Crystal; Functional; Interface energy [J/m²]
YPt3 on InGaAs2(110); ML-r²SCAN; 0.25